Estimates for ideal, clean interfaces

Task: estimate the surrogate r2SCAN+rVV10 result for Cu (110)/KTbS2 (10-14) (remark: this method failed a lab check: work of separation).
Answer: work of separation 1.23 J/m²